Machine-learning estimates, not calculations

We ran ML-predicted r2SCAN+rVV10 on P63/mmc V2GaC(0001) on Pnma YAlO3(110) (remark: this method failed a lab check: work of separation) and found that its ideal work of separation is 1.96 J m-2.

We ran ML-predicted r2SCAN+rVV10 on a film of PdHg(110) on HfSe3(001) (remark: this method failed a lab check: work of separation) and found that its ideal work of separation is 0.79 J m-2.

We ran ML-predicted r2SCAN+rVV10 on P63/mmc NiSb(10-10) on Pm-3m ZrRh3(100) and found that its ideal work of separation is 2.97 J m-2.

We ran ML-predicted r2SCAN+rVV10 on a film of ThOS(001) on Na2O(111) and found that its ideal work of separation is 0.31 J m-2.

When the interface between Pd(111) and YOF(0001) is calculated with ML-predicted r2SCAN+rVV10 (remark: this method failed a lab check: a work of adhesion's change between two substrates), the ideal work of separation is 0.62 J m-2.

We ran ML-predicted r2SCAN+rVV10 on a film of Re(10-10) on CaSO4(001) (remark: this method failed a lab check: work of separation) and found that its ideal work of separation is 0.65 J m-2.

When a film of LaZn(110) on LuRh2(100) is calculated with ML-predicted r2SCAN+rVV10, the ideal work of separation is 3.26 J m-2.

When a film of Ta(100) on CaCN2(11-20) is calculated with ML-predicted r2SCAN+rVV10 (remark: this method failed a lab check: work of separation), the ideal work of separation is 1.51 J m-2.

When a film of ScSe(100) on CoB(210) is calculated with ML-predicted r2SCAN+rVV10, the ideal work of separation is 2.4 J m-2.

We ran ML-predicted r2SCAN+rVV10 on P21/c MoO2(100) on Pm-3m SrHg(110) and found that its ideal work of separation is 1.53 J m-2.

When Pmn21 Ag3PS4(010) on R-3m RbSmSe2(0001) is calculated with ML-predicted r2SCAN+rVV10, the ideal work of separation is 0.33 J m-2.

We ran ML-predicted r2SCAN+rVV10 on the interface between Tl(0001) and IrO2(101) (remark: this method has passed no lab check, and failed one on pairs that react) and found that its ideal work of separation is 1.47 J m-2.

When a film of ZrB12(100) on IrGe(001) is calculated with ML-predicted r2SCAN+rVV10, the ideal work of separation is 2.76 J m-2.

When a film of LiPb(11-20) on AlB2-type YSi2(10-10) is calculated with ML-predicted r2SCAN+rVV10, the ideal work of separation is 1 J m-2.

When a film of Rb2O(100) on SiO2(001) [P41212] is calculated with ML-predicted r2SCAN+rVV10, the ideal work of separation is 3.72 J m-2.

When the interface between Y(0001) and AlF3(10−10) is calculated with ML-predicted r2SCAN+rVV10 (remark: this method failed a lab check: a work of adhesion's change between two substrates), the ideal work of separation is 1.83 J m-2.

When a film of Ta2Ni(101) on tetragonal YSi2(103) is calculated with ML-predicted r2SCAN+rVV10, the ideal work of separation is 4.12 J m-2.

When a film of Li(100) on Mg(0001) is calculated with ML-predicted r2SCAN+rVV10, the ideal work of separation is 1.02 J m-2.

When a film of Cu3NbS4(100) on TmOI(001) is calculated with ML-predicted r2SCAN+rVV10, the ideal work of separation is 0.46 J m-2.

When a film of Cu2CdGeTe4(110) on BeS(110) is calculated with ML-predicted r2SCAN+rVV10, the ideal work of separation is 0.4 J m-2.

We ran ML-predicted r2SCAN+rVV10 on the interface between Sn(100) and LiF(110) (remark: this method failed a lab check: a work of adhesion's change between two substrates) and found that its ideal work of separation is 0.33 J m-2.

We ran ML-predicted r2SCAN+rVV10 on a film of YGe(010) on NaInS2(10-14) (remark: this method failed a lab check: work of separation) and found that its ideal work of separation is 1.34 J m-2.

When a film of BaNbO3(100) on LiAlSi(110) is calculated with ML-predicted r2SCAN+rVV10 (remark: this method failed a lab check: work of separation), the ideal work of separation is 1.35 J m-2.

We ran ML-predicted r2SCAN+rVV10 on a film of Ti3Se4(10-10) on DyH2(110) and found that its ideal work of separation is 1.63 J m-2.